Estimated by a model fitted to DFT

formula	functional	W_sep [J/m2]
cubic LaSb(100)/orthorhombic BaPd(010) interface	ML-estimated r²SCAN+rVV10	0.9